Estimates, from a fitted model

ML-estimated optical dielectric constant
Bi1 Co1 Sb1 Se4: 14.9
Ag1 B1 Se2 [I-42d]: 7.2
Ba1 F7 Sb1 Zn1: 2.46
CuZrO3: 4.43
Hg₀.₂₅Cd₀.₇₅S: 5.7
As4 Ca3 In2: 10.4
C1 F3: 1.75
Cs3Hg6S4I4Cl3: 4.33
Co1 Ga2 S4: 6.3
Na1 O5 Si1 Ta1: 3.37
Cs3 Hf1 I7: 3.63
SeS8: 5.1
TbFeS3: 9.8
O7 Se2: 2.97
FBr₀.₉₄I₀.₀₆: 3.69
Na3DyC3O9: 2.54